Surrogate-model predictions

Within estimated r2SCAN+rVV10, Pd₄S(110) (P4̄2₁c) covered by TiAl(001) (P4/mmm) is found to have a work of separation of 5.37 J/m².
Within estimated r2SCAN+rVV10, Fm-3m TbN(100) on Pnna GeAsSe(001) is found to have a work of separation of 0.66 J/m².
BaCO₃(100) (Pnma) covered by Re(101̄0) (P6₃/mmc) was studied in estimated r2SCAN+rVV10 (remark: this method failed a lab check: work of separation), where its work of separation equals 1.08 J/m².
Within estimated r2SCAN+rVV10, TaB₂(0001) (P6/mmm) covered by Sc₅Ge₃(0001) (P6₃/mcm) is found to have a work of separation of 3.59 J/m².
Fm-3m PtSn2(111) on P63/mcm Zr5Al3C(10-11) was studied in estimated r2SCAN+rVV10, where its work of separation equals 2.45 J/m².
P63/mmc Os(0001) on C2/m Nb2Se(100) was studied in estimated r2SCAN+rVV10, where its work of separation equals 3.27 J/m².
Within estimated r2SCAN+rVV10, ZrOS(110) (P2₁3) covered by BaTiO₃(112̄0) (R3m) is found to have a work of separation of 1.5 J/m².
GaN(101̄0) (P6₃mc) covered by Pt₃Te₄(0001) (R3̄m) was studied in estimated r2SCAN+rVV10 (remark: this method failed a lab check: work of separation), where its work of separation equals 0.58 J/m².